Output of a DFT surrogate for possibly hypothetical materials (not first-principles results):

Calculations on C8H8ClN3O5Ru [P-1] with ML-r²SCAN+rVV10 shifted to the HSE06 gap yield an ideal PCE at 0.5 μm absorber thickness (direct transitions only) of 1.0 %. Calculations on RhCa₃AuO₆ [R3̄c, No. 167] with ML-r²SCAN shifted to the HSE06 gap yield an ideal PCE at 0.5 μm absorber thickness (direct transitions only) of 14.0 %.